In2Ga3O6N (R3m), (11-20) face, from the bulk band edges by ML-hybrid DFT (HSE06) -> E_vac − E_VBM 6.7 eV
As4Te3S3 (P1), (101) surface by ML-r2SCAN+rVV10 -> E_vac − E_VBM 5.3 eV
Ir2CuSb3 (P-4m2) by ML-DFT (r2SCAN) -> Drude plasma frequency 4.8 eV
Fm-3m K2O(110) on Pmc21 ScAlN2(110) [wurtzite (10-10)], fit 3 by ML-r2SCAN+rVV10 with HSE06 band edges -> valence-band edge of the film above that of the substrate -0.5 eV
In0.1875Al0.375Ga0.4375Sb/In0.9375Al0.0625As0.8125Sb0.1875 on InAs0.6875Sb0.3125(001) by ML-HSE06 + SOC (remark: this method failed a lab check) -> valence-band edge of the first layer above that of the second layer 0.2 eV
barium copper gallium oxide (Ba7Cu8GaO16) (Cc) by ML-r2SCAN+U -> predicted band-gap energy 0.5 eV
barium indium bismuth antimonide (Ba5In5Bi4Sb4) (P3m1) by ML-r2SCAN+rVV10 -> E_f -0.8 eV/atom
Hf2NbC3 (Immm), (130) surface by ML-RPBE -> E_ads of CO (RPBE) -0.8 eV
Cd0.9375Mg0.0625S/In0.5625Al0.4375As on AlP0.3125Sb0.6875(110) by ML-HSE06 + SOC (remark: this method failed a lab check) -> valence-band edge of the first layer above that of the second layer -1.2 eV
a-SiO2/AcO_x/a-HfO2 by ML-DFT (r2SCAN) (remark: a learned potential made the glass; this method failed a lab check; the HfO2 is largely crystalline) -> ΔVth -0.60 V
KMgMoCl6 (P-31c) by ML-r2SCAN+U+rVV10 -> valence-band hole effective mass 10 m_e
LaAlO3(10−10)/Ta(110) interface by ML-r2SCAN+rVV10 with HSE06 band edges -> ΦBn 1.4 eV
titanium calcium boride (Ti2CaB4) (I4/mmm), (001) face by ML-DFT (r2SCAN) -> γ_surf 0.8 J m⁻²
calcium manganese fluoride (CaMn2F10) (C2), (110) face, from the bulk band edges by ML-r2SCAN+U -> E_vac − E_VBM 10.2 eV
CaTiO3(100)/Ce(111) interface by ML-r2SCAN+rVV10 with HSE06 band edges -> ΦBn 0.0 eV
F-43m AlAs(110) on Fdd2 PtF4(100), fit 2 by ML-r2SCAN+rVV10 with HSE06 band edges -> valence-band edge of the film above that of the substrate 1.3 eV
amorphous Ge–Sb–Se–S (5 at.% Ge, 27 at.% Sb, 63 at.% Se and 5 at.% S) by an ML model of a learned potential -> ρ_mass 4.9 g/cm³
LaIr2 on O-terminated diamond(111) by ML-r2SCAN with HSE06 band edges (remark: this method failed a lab check) -> ΦBn 4.3 eV
N in hcp Co at 600 K by ML-DFT (r2SCAN) -> intergranular segregation free energy -0.5 eV
bismuth tantalum oxide (BiTaO4) (C2/c), point defect V_O by ML-DD-RSH-CAM (remark: further charges may be stable) -> (-/0) level relative to the valence band maximum 4.2 eV
Fr2TiTcI6F6 (P-1), point defect F_i by ML-r2SCAN with HSE06 band edges (remark: further charges may be stable) -> (0/+) level relative to the valence band maximum 0.4 eV
HfRh6In5 intermetallic (P6_3/mmc) by ML-DFT (r2SCAN) -> B0 163 GPa
YSc3O6 (P21/m), interstitial K by an ML model of the study of a defect (r2SCAN, against HSE06's band edges) (remark: further charges may be stable) -> ΔEf of the defect at midgap under optimal growth conditions for its formation 5.6 eV
SiC (P63mc), As on Si's site by ML-hybrid DFT (HSE06) (remark: further charges may be stable) -> (0/+) level relative to the valence band maximum 2.9 eV
GaP(110)–Pd interface by ML-DFT (r2SCAN) -> interface energy -1.7 J m⁻²
ErScBi3As3Pt2 (I4/mmm) by ML-DFT (r2SCAN) -> room-temperature resistivity 41 μΩ-cm
YOs2SiC (Cmcm), (110) surface by ML-r2SCAN+rVV10 -> electron work function 3.3 eV
PdAlTe4 (C2/m) by ML-r2SCAN+rVV10 -> Drude plasma frequency 3.9 eV
OsAsS (P2_1/c), (010) face by ML-DFT (r2SCAN) -> E_vac − E_VBM 5.1 eV
Sc2Al2Si4Ni (I4_1/amd), (101) face by ML-DFT (r2SCAN) -> γ_surf 1.3 J m⁻²
AlSiCN (Pmn2_1), point defect Au_i by an ML model of the study of a defect (r2SCAN, against HSE06's band edges, with one trapped carrier's self-interaction removed) (remark: further charges may be stable) -> ΔEf of the defect at midgap under optimal growth conditions for its formation 8.5 eV
zinc cobalt copper germanide (ZnCoCuGe11) (I4/mcm) by ML-DFT (r2SCAN) -> Drude plasma frequency 3.8 eV